A fitted model's guesses for materials that may not exist (not calculations)

formula & space group & system & functional & formation energy [eV] \\
\hline
RbInP2S7 & C2, monoclinic & point defect V_In[0], In-rich chemical potentials & ML-r2SCAN+rVV10 & 4.47 \\
KAuNi & C2/m, monoclinic & point defect V_K[0], K-rich chemical potentials & ML-DFT-r2SCAN & 1.21 \\